formula; symmetry; system; functional; remark; result
Ca-doped Cu at 500 K; -; -; ML-r²SCAN; -; Gibbs free energy of grain boundary segregation -1.4 eV
Hg-doped Rh at 650 K; -; -; ML-r²SCAN; -; Gibbs free energy of grain boundary segregation -0.7 eV
hexagonal BiHS; No. 194; -; ML-r²SCAN; -; average electron effective mass 0.23 m0
orthorhombic P(TlF4)F4; No. 63; neutral Tl monovacancy, in the thallium-rich limit; ML-r²SCAN+rVV10; -; E_f 10.4 eV
In0.3125Al0.6875As0.5P0.5/Si0.9375Sn0.0625 on GaAs(001); -; -; ML-HSE06 with spin–orbit coupling; this method failed a lab check; conduction band step from the first layer to the second layer -0.5 eV
Ti3SiC2; P63/mmc; Si and Ti on each other's sites, charge: 0; ML-r²SCAN; -; E_f (close antisite pair) 3.7 eV
a-Te24.8Ba12.8O62.4; -; -; ML-r²SCAN+rVV10; a learned potential made the glass; mass density 5.3 g/cm³
InAs/AlxGa1−xAs (x = 0.125) on a (110) GaAs substrate; -; -; ML-HSE06 with spin–orbit coupling; this method failed a lab check; conduction band step from the first layer to the second layer 0.6 eV
Ba3Zr/Al2O3 interface; -; -; ML-r²SCAN; "a learned potential made the glass; this method failed a lab check"; Φm,eff 3.3 eV
monoclinic SrPt2Al3; No. 12; (10-1) face; an ML model of the study of adsorption in HSE06 (starting from r²SCAN's structures); -; N adsorption energy (HSE06) -0.9 eV
cubic Ba4SeO3; No. 221; -; ML-r²SCAN+rVV10; -; mh* 0.8 m0
rhombohedral GaSiTe3; No. 148; -; ML-vdW-DF-cx; -; E_f -0.1 eV per atom